Machine-learning estimates, not calculations

* HfZrO4 (Pc), interstitial H and In at a site normally held by Hf side by side, an ordered alloy: ML-estimated HSE06 equilibrium binding energy at the host's own trapped hole's level 0.04 eV
* α-quartz SiO2, As_O substitution next to Zr on the Si site: ML-HSE06 binding energy associated with As_O(+2) + Zr_Si(0) → As_O–Zr_Si(+2) 1.83 eV
* 3C-SiC (F-43m), K on C's site next to interstitial vanadium (V, which isn't a vacancy): ML-estimated DFT-HSE06 pair binding energy for K_C⁻¹ + vanadium_i⁰ → (K_C–vanadium_i)⁻¹ (energy cost of separating the pair) 1.89 eV
* monoclinic HfO2 (P21/c), Fe on Hf's site next to Sc on Hf's site: surrogate HSE06 pair binding energy for a Fermi level at mid-gap -0.17 eV
* sapphire (Al2O3), As_O-C_i pair: ML-predicted HSE06 neutral-state association energy 2.34 eV
* wurtzite AlN, V_Al-N_i pair: ML-estimated HSE06 binding energy (attraction positive) for v_Al(+1) + N_i(+2) → v_Al–N_i(+3) 3.5 eV
* quartz-type GeO2, beryllium substituting for germanium next to sodium in place of one germanium atom: ML-estimated HSE06 complex binding energy, Be_Ge(0) + Na_Ge(+1) → Be_Ge–Na_Ge(+1) 2.78 eV
* hexagonal La2O3, complex of a C atom occupying an O site and Sr in place of one La atom: ML-predicted HSE06 E_B (neutral) 2.87 eV
* h-BN, Na on B's site next to Zn on B's site: surrogate HSE06 binding energy of the -2 complex 0.08 eV
* β-Ga2O3 (C2/m), Ga atom occupying an O site next to Li on the Ga site: ML-estimated HSE06 neutral complex dissociation energy 5.21 eV
* wurtzite GaN (P63mc), one Ca atom in place of a host Ga atom and C substituting for Ga on neighbouring sites: ML-HSE06 binding energy (positive if they attract) (C_Ga(+1) + Ca_Ga(0) → C_Ga–Ca_Ga(+1)) 1.52 eV
* CuAu-I ordered InGaAs2 (P-4m2), one Ni atom in an interstitial position next to substitutional Na on the In site, an ordered alloy: ML-estimated HSE06 charge-conserving binding energy for Na_In(-2) + Ni_i(+1) → Na_In–Ni_i(-1) 1.05 eV